Surrogate-model predictions

ML-predicted r2SCAN+rVV10 run on MAX-phase Zr2InN(0001)/orthorhombic AlO2H(100) (remark: this method failed a lab check: work of separation) finished: work of separation = 0.81 J/m²
ML-predicted r2SCAN+rVV10 run on P63/mmc Zr(0001) on P-3m1 Ta2C(01-11) finished: work of separation = 4.44 J/m²
ML-predicted r2SCAN+rVV10 run on rhombohedral CaMgC2O6(10-14)/rhombohedral BaGeF6(01-12) finished: work of separation = 0.72 J/m²
ML-predicted r2SCAN+rVV10 run on C2/m As2Te3(100) on P4/nmm AgLaOS(001) finished: work of separation = 0.65 J/m²
ML-predicted r2SCAN+rVV10 run on hexagonal WC(11-20)/Fe2P-type Pd2Si(0001) finished: work of separation = 3.64 J/m²
ML-predicted r2SCAN+rVV10 run on cubic Nb3Al2C(110)/tetragonal BaTiO3(110) (remark: this method failed a lab check: work of separation) finished: work of separation = 1.97 J/m²
ML-predicted r2SCAN+rVV10 run on Pbcn Mo2C(101) on P-3m1 Sm2O2S(0001) (remark: this method failed a lab check: work of separation) finished: work of separation = 2.14 J/m²
ML-predicted r2SCAN+rVV10 run on Fm-3m RbH(110) on I4/mmm Na3PaF8(110) finished: work of separation = 0.67 J/m²